Hf₁₄Si₃Sn₇O₄₈ (2 1 1̄) (No. 4), from the bulk band edges by ML-r2SCAN meta-GGA → IP 7.62 eV
NaVW₂S₆ (0001) (No. 193), from the bulk band edges by ML-HSE06 hybrid DFT → IP 3.35 eV
CaSc2O4 (Pnma), (100) surface, from the bulk band edges by ML-r2SCAN meta-GGA → IP 4.68 eV
FeF₂ (1 0 1) (No. 61), from the bulk band edges by ML-r2SCAN meta-GGA → IP 4.97 eV
Li₂BeGeS₄ (0 1 0) (No. 33), from the bulk band edges by ML-HSE06 hybrid DFT → IP 6.88 eV
AgCd₂GaTe₄ (1 0 1) (No. 121), from the bulk band edges by ML-r2SCAN meta-GGA → IP 5.29 eV
NdYO₃ (1 1 1̄) (No. 11), from the bulk band edges by ML-r2SCAN meta-GGA (remark: 4f levels left out) → IP 5.61 eV
Tm₅Ir₂O₁₂ (0 0 1) (No. 12), from the bulk band edges by ML-HSE06 hybrid DFT (remark: 4f levels left out) → IP 6.11 eV
Al₃Cd₃Ga₃Si₂₅As₂₆ (202̄1) (No. 194), from the bulk band edges by ML-r2SCAN+rVV10 → IP 4.97 eV
RbNa3SrCa3Te8 (P-1), (10-1) surface, from the bulk band edges by ML-HSE06 hybrid DFT → IP 4.57 eV
Ba₃Y₂WO₉ (011̄1) (No. 164), from the bulk band edges by ML-HSE06 hybrid DFT → IP 5.13 eV
CuAg₁₂HgBS₈ (1 0 0) (No. 11), from the bulk band edges by ML-HSE06 hybrid DFT → IP 5.66 eV
MnHfF₆ (415̄0) (No. 148), from the bulk band edges by ML-r2SCAN+U → IP 8.04 eV
Be₄TiN₄ (1 0 1̄) (No. 2), from the bulk band edges by ML-HSE06 hybrid DFT → IP 5.51 eV
KSmP₂S₆ (0 1 0) (No. 4), from the bulk band edges by ML-HSE06 hybrid DFT (remark: 4f levels left out) → IP 6.63 eV
PbMn2O6 (P-31m), (11-20) surface, from the bulk band edges by ML-HSE06 hybrid DFT → IP 8.40 eV
MgCdNp₂O₈ (1 3 1) (No. 65), from the bulk band edges by ML-HSE06 hybrid DFT → IP 7.43 eV
Mg₆NbO₈ (0 1 0) (No. 13), from the bulk band edges by ML-HSE06 hybrid DFT → IP 3.15 eV
Sr(OFe)I (0 0 1) (No. 62), from the bulk band edges by ML-HSE06 hybrid DFT → IP 5.01 eV
Ca₃NbAs₃O (1 1 1) (No. 62), from the bulk band edges by ML-HSE06 hybrid DFT → IP 4.30 eV
NaCr3O8 (C2/m), (11-1) surface, from the bulk band edges by ML-HSE06 hybrid DFT → IP 8.50 eV
CuCrO4 (P21/m), (120) surface, from the bulk band edges by ML-r2SCAN meta-GGA → IP 7.60 eV
Ge₆H₆Cl₂FeN₂Te₂ (1 0 0) (No. 15), from the bulk band edges by ML-HSE06 hybrid DFT → IP 4.48 eV
Ag₂BeSiS₄ (1 0 0) (No. 82), from the bulk band edges by ML-HSE06 hybrid DFT → IP 7.15 eV